ML estimates for known or invented materials (not simulated directly).

Ca1 S2 Zn1 (101) [P-4m2, tetragonal] by ML-r2SCAN meta-GGA -> surface energy γ 0.46 J/m²
Cs2 O6 Se2 Sr1 (0001) [R-3m, rhombohedral] by ML-r2SCAN meta-GGA -> surface energy γ 0.19 J/m²
Cd3 Mg8 Se12 Zn1 (10-1) [P1, triclinic] by ML-r2SCAN meta-GGA -> surface energy γ 0.48 J/m²
CdIn2GeP4 [I-42m], (101) surface by ML-r2SCAN+rVV10 -> surface energy γ 0.98 J/m²
Mn3 O8 Sn3 (110) [P-1, triclinic] by ML-r2SCAN meta-GGA -> surface energy γ 0.51 J/m²
BaCu4Al6 [P-6m2], (11-20) surface by ML-r2SCAN meta-GGA -> surface energy γ 1.10 J/m²
Au1 Cd2 Na3 O6 (311) [C2/m, monoclinic] by ML-r2SCAN meta-GGA -> surface energy γ 0.86 J/m²
As2 C2 O1 (01-2) [P-1, triclinic] by ML-r2SCAN+rVV10 -> surface energy γ 0.19 J/m²